Crystal & Theory & Mass density [g/cm^3] \\
\hline
amorphous As41S59 & an ML model of a learned potential & 2.99 \\
Si$_{0.89}$La$_{0.11}$O$_{1.439}$N$_{0.337}$ glass & an ML model of a learned potential & 2.90 \\
25.9Al$_2$O$_3$·51.9SiO$_2$·22.2La$_2$O$_3$ glass & an ML model of a learned potential & 3.87 \\
Ga$_7$Ge$_{13}$Se$_{80}$ glass & an ML model of a learned potential & 4.12 \\
Ga$_{41}$Se$_{54}$S$_5$ glass & an ML model of a learned potential & 4.40 \\
Ge$_{15}$Si$_{17}$Se$_{68}$ glass & an ML model of a learned potential & 3.40 \\
amorphous Si36Te11S53 & an ML model of a learned potential & 2.04 \\
amorphous La59S41 oxide & an ML model of a learned potential & 4.93 \\
54.3SiO$_2$·23.8Ta$_2$O$_5$·8.6Y$_2$O$_3$·13.2TiO$_2$ glass & an ML model of a learned potential & 4.56 \\
amorphous Ca46Al36Si10Y8 oxide & an ML model of a learned potential & 3.32 \\
amorphous Sb55Mg33Ta12 oxide & an ML model of a learned potential & 4.70 \\
35.3Ta$_2$O$_5$·27.7Al$_2$O$_3$·31.9SiO$_2$·5Y$_2$O$_3$ glass & an ML model of a learned potential & 4.93 \\
Ge$_{13}$Sb$_{12}$Se$_{75}$ glass & an ML model of a learned potential & 4.41 \\
Ge$_5$As$_{26}$Te$_{20}$Se$_{49}$ glass & an ML model of a learned potential & 4.54 \\
amorphous Si75La19Ti6 oxide & an ML model of a learned potential & 3.02 \\
Si$_{14}$Sb$_5$Te$_{24}$Se$_{57}$ glass & an ML model of a learned potential & 4.25 \\
Ga$_{12}$Ge$_{19}$Si$_{15}$Se$_{31}$S$_{23}$ glass & an ML model of a learned potential & 3.58 \\
Si$_{24}$Se$_{48}$S$_{28}$ glass & an ML model of a learned potential & 2.72 \\
45.2SiO$_2$·41.8MgO·13Al$_2$O$_3$ glass & an ML model of a learned potential & 2.63 \\
26.1La$_2$O$_3$·18.8Al$_2$O$_3$·30.4MgO·24.6SiO$_2$ glass & an ML model of a learned potential & 4.35 \\
Ga$_8$Si$_{19}$Se$_{73}$ glass & an ML model of a learned potential & 3.58 \\
amorphous Si16Sb17Ge11Se45S11 & an ML model of a learned potential & 3.92 \\
Si$_{0.77}$Ta$_{0.17}$Al$_{0.06}$O$_{1.137}$N$_{0.612}$ glass & an ML model of a learned potential & 3.63 \\
64.7SiO$_2$·17.6Ta$_2$O$_5$·17.6MgO glass & an ML model of a learned potential & 3.96 \\